# Neural-network predictions for known or invented materials (not calculations)

[ML-r2SCAN+rVV10] InNaSb4 (Pc, No. 7), temperature: 300: average LTC at room temperature excluding isotope scattering, from r2SCAN Boltzmann transport calculations = 0.78 W/m·K
[ML-r2SCAN] NbZrN2 (R-3m): shear elastic modulus = 157 GPa
[an ML model of a dielectric-dependent hybrid with spin–orbit coupling] Sr0.5Pb0.5SnO3/PbSnO3 heterojunction on SrSn0.75Zr0.25O3(001) (remark: this method failed a lab check): conduction band offset of PbSnO3 with respect to Sr0.5Pb0.5SnO3 = -0.09 eV
[ML-r2SCAN+rVV10] TiTeSe4 (P2/m, No. 10) (remark: without LO-TO splitting): highest Γ-point phonon frequency = 278 1/cm